Estimates from a network trained on simulations for materials that may not exist (not simulated directly).

Compound	Space group	Functional	Remark	Glass limit of κ_lat [W m-1 K-1]
Pd2Sb (palladium antimonide)	I4/mmm	ML-r²SCAN	probably metallic, and in good metals electrons carry most of the heat	0.579